Predictions of a model fitted to DFT for materials that may not exist (not first-principles results):

RbBaMn<sub>4</sub>As<sub>4</sub> (space group P4/mmm, #123) was studied in ML-DFT (r2SCAN), where its resistivity at 300 K equals 94 μΩ cm.